Properties predicted by machine learning for possibly hypothetical materials (not simulated directly):

Q: What does ML-r2SCAN+U+rVV10 give for orthorhombic CaCoF6Ni in Pna2_1?
A: The average electron effective mass is 37 m0.

Q: What does an ML model of a dielectric-dependent hybrid with spin–orbit coupling give for PbTi0.25Ge0.75O3/LaAl0.75In0.25O3 on KTaO3(001) (remark: this method failed a lab check)?
A: The conduction band lineup (LaAl0.75In0.25O3 measured from PbTi0.25Ge0.75O3) is 2.66 eV.

Q: What does an ML model of a dielectric-dependent hybrid with spin–orbit coupling give for β-Al0.75In0.5Ga0.75O3/β-In0.25Ga1.75O3 on β-Al1.5In0.5O3(001) (remark: this method failed a lab check)?
A: The valence band lineup (β-Al0.75In0.5Ga0.75O3 measured from β-In0.25Ga1.75O3) is 0.08 eV.

Task: estimate the ML-r2SCAN+rVV10 result for Cs2KAl3F12 in C2/m.
Answer: effective hole mass 16.7 m0

Task: estimate the ML-HSE06 result for a (310)-oriented monoclinic SbSe2 surface in C2/m (from the bulk band edges).
Answer: ionization potential (IP) 5.37 eV

Task: estimate the ML-r2SCAN with HSE06 band edges result for a film of NbRh on 3C-SiC(100) (remark: this method failed a lab check).
Answer: Schottky barrier to the conduction band 0.64 eV

Q: What does ML-r²SCAN give for Li7TiAg8P3S17 in Pmn21?
A: The formation enthalpy is -0.74 eV/atom.

Task: estimate the ML-r²SCAN result for a (20-23)-oriented hexagonal AlC2GeMn4 surface in P-6m2.
Answer: work function Φ 4.33 eV

Task: estimate the ML-HSE06 on a learned potential's paths result for migration of the scandium vacancy in rhombohedral Al3C9Sc7Y2 in R3c (ion charge: 2, path: the easiest).
Answer: activation barrier for hopping 1.59 eV

Task: estimate the ML-r2SCAN+rVV10 result for tetragonal Ag2BSbSe4 in I-4.
Answer: average electron effective mass 0.51 m0

Q: What does ML-r2SCAN+rVV10 give for amorphous TeO2-SiO2-TiO2-Al2O3 (33.5 mol% SiO2, 15.2 mol% TiO2 and 1.5 mol% Al2O3, balance TeO2) (remark: a learned potential made the glass)?
A: The Young's modulus is 56 GPa.

Q: What does ML-r2SCAN+rVV10 give for amorphous Se44Sb38Te13Ag5 (remark: a learned potential made the glass)?
A: The density (d) is 5.53 g/cc.